Surrogate-model predictions

Within ML-estimated HSE06, a nearest-neighbor pair of a V_O vacancy and a Mn_Hf substitution in monoclinic HfO2 is found to have a binding energy associated with Mn_Hf(-2) + v_O(+2) → Mn_Hf–v_O(0) of 1.85 eV.